These calculated values have been blurred a little, so none is exact.

Within the approximate r²SCAN approximation, the bulk-to-interface segregation energy ΔE_seg (In0.5Ga0.5P bulk reference) for the fluorine interstitial at the interface between In0.5Al0.5P and the In0.5Ga0.5P(001) substrate (1.55×10¹⁴ per cm²) takes the value about -0.61 eV.
Using approximate r²SCAN, we find that the bulk-to-interface segregation energy ΔE_seg (GaN bulk reference) for the hydrogen interstitial at the interface between In0.25Ga0.75N and the GaN(0001) substrate (2.85×10¹⁴ per cm²) is -0.6 eV.
The short answer is that the approximate r²SCAN segregation energy relative to bulk germanium for a substitutional Pb impurity (Ge or Si site) at the Ge-on-Si(001) interface (1.69×10¹⁴ per cm²) is about 0.00 eV.
For Zn substituting for Ge at the interface between GaAs and the Ge(001) substrate (1.55×10¹⁴ per cm²), the segregation energy relative to bulk germanium expected from approximate r²SCAN is -0.57 eV.
For a system consisting of the Cl interstitial at the interface between Si0.75Ge0.25 and the Si(110) substrate (1.19×10¹⁴ per cm²) (remark: the alloy is an ordered stand-in), the approximate HSE06 segregation energy relative to bulk silicon is about -0.14 eV.
In the approximate r²SCAN description of H as an interstitial at the interface of Si0.5Ge0.5 on Ge(001) (1.55×10¹⁴ per cm²) (remark: the alloy is an ordered stand-in), the segregation energy relative to bulk germanium is -0.1 eV.
Evaluating the bulk-to-interface segregation energy ΔE_seg (In0.25Ga0.75N bulk reference) for the Be-on-Ga or Be-on-In substitutional defect at the interface of In0.25Ga0.75N on (0001) GaN (2.85×10¹⁴ per cm²) with approximate HSE06 gives 0.10 eV.
The predicted bulk-to-interface segregation energy ΔE_seg (In0.5Ga0.5As bulk reference) for the Bi-on-As or Bi-on-P substitutional defect at the interface of In0.5Ga0.5As on (001) InP (1.43×10¹⁴ per cm²), using approximate r²SCAN, is about 0.1 eV.
Result for Se substituting for Si at the interface between GaP and the Si(001) substrate (1.69×10¹⁴ per cm²), approximate HSE06 level, segregation energy relative to bulk silicon: about -0.19 eV.
The entry for Sc in place of Al, Ga or In at the interface of In0.5Al0.5P on In0.5Ga0.5P(001) (1.55×10¹⁴ per cm²) records the approximate r²SCAN bulk-to-interface segregation energy ΔE_seg (In0.5Al0.5P bulk reference) as -0.03 eV.
Method: approximate r²SCAN; property: bulk-to-interface segregation energy ΔE_seg (Si0.5Ge0.5 bulk reference); structure: Be replacing Ge or Si at the interface between Si0.5Ge0.5 and the Si(111) substrate (1.95×10¹⁴ per cm²) (remark: the alloy is an ordered stand-in); value: about 0.11 eV.
System: the Zn-on-Al or Zn-on-Ga substitutional defect at the interface of AlN on (0001) GaN (2.85×10¹⁴ per cm²); functional: approximate HSE06; bulk-to-interface segregation energy ΔE_seg (GaN bulk reference): 0.0 eV.
The entry for the Si-on-Al or Si-on-Ga substitutional defect at the interface of AlN on (0001) GaN (0.71×10¹⁴ per cm²) records the approximate r²SCAN bulk-to-interface segregation energy ΔE_seg (AlN bulk reference) as about -0.25 eV.
